Formula, Symmetry, System, Theory, Remark, Result
InGaAs (In content 37.5%)/In0.1875Al0.8125As0.5625Sb0.4375 on a (110) GaAs substrate, -, -, ML-HSE06+SOC, this method failed a lab check, CBO (In0.1875Al0.8125As0.5625Sb0.4375 − In0.375Ga0.625As) 0.19 eV
hexagonal lead iodide (0001) [4H polytype] with a tetragonal Cu2ZnSiTe4 (001) overlayer, -, -, ML-r2SCAN+rVV10, this method failed a lab check, work of separation 0.27 J/m²
Zn2BiPd4F13, #8, -, ML-r2SCAN, -, conduction-band effective mass 4.8 m0
ScHf3Si2(21-30) surface, #189, -, ML-r2SCAN, -, E_vac − EF 3.60 eV
amorphous Hf78Al20Zr2 oxide, -, -, ML-r2SCAN+rVV10, a learned potential made the glass, Young modulus 154 GPa
Ag2W2S3(S2)4·3H2O(01-1) surface, #2, -, ML-r2SCAN, -, ionization potential (IP) 5.57 eV
In0.125Al0.1875Ga0.6875As/In0.5625Ga0.4375As0.3125P0.6875 on a (001) Si0.5Ge0.5 substrate, -, -, ML-HSE06+SOC, this method failed a lab check, VBO (In0.125Al0.1875Ga0.6875As − In0.5625Ga0.4375As0.3125P0.6875) 0.17 eV
PtAlNbO6, Pbcn, -, ML-r2SCAN, -, electronic part of the relative permittivity (εel) 6.47
a-Zr0.7Y0.3O1.85/InAlAs2 heterojunction, -, -, ML-r2SCAN with hybrid band edges, a learned potential made the glass; this method failed a lab check, "conduction band offset (CBO, Zr0.7Y0.3O1.85 relative to InAlAs2) 1.50 eV"
tetragonal copper indium sulfide (110) with a rhombohedral PtCoO2 (0001) overlayer, -, -, ML-r2SCAN+rVV10, this method failed a lab check, work of separation 3.10 J/m²
InSi3N5, P-43m, temperature: 300, ML-r2SCAN+rVV10, -, r2SCAN-BTE orientationally averaged lattice thermal conductivity at 300 K in the isotopically pure limit 35 W m-1 K-1
Fm-3m LaMg3(111) on P3121 Te(10-10), -, -, ML-r2SCAN+rVV10, this method failed a lab check, work of separation 2.50 J/m²